# Estimates from a network trained on simulations for materials that may not exist

According to an ML model of a dielectric-dependent hybrid with spin–orbit coupling, LaAl0.25Ga0.75O3/BiAlO3 on BiScO3(001) (remark: this method failed a lab check) has an electron barrier from the first layer into the second of -1.98 eV.
According to ML-r2SCAN+rVV10, Zr20Ti3GaTe25 (P31m, #157) has a shear modulus of 50 GPa.